Read every value below as a machine-learned estimate of what the stated method would give, not as a calculation or measurement. Some random noise has been added.

Density functional theory with ML-estimated HSE06 puts the stepwise interstitial binding energy for a vacancy decorated with two Te on adjacent substitutional sites in Si after capturing an extra Co atom between lattice sites (remark: all defects neutral) at 2.36 eV.
At the ML-estimated r2SCAN level, the segregation energy (best interface site versus semiconductor bulk, negative values favour pile-up) for an extra Ta atom between lattice sites at the interface that Si(110) forms with PdSi (MnP type) (remark: an idealized interface) is -1.92 eV.
The entry for an extra Li atom between lattice sites at the interface of Ga on Si(001) (remark: an idealized interface) records the ML-estimated r2SCAN segregation energy (best interface site versus semiconductor bulk, negative values favour pile-up) as -1.2 eV.
The interstitial trapping energy obtained with ML-estimated HSE06 for the complex formed when the Pt interstitial joins the In2V cluster in germanium (remark: all defects neutral) is 3.2 eV.
The ML-estimated HSE06 value of the defect-defect binding energy for Hf at an interstitial site trapped at a single Ti vacancy in rutile TiO2 (remark: all defects neutral) is about 8.87 eV.
ML-estimated HSE06 puts the trap binding energy (last interstitial only, all species neutral, positive if trapped) for the complex formed when a single B interstitial joins the S3V cluster in silicon at 1.4 eV.
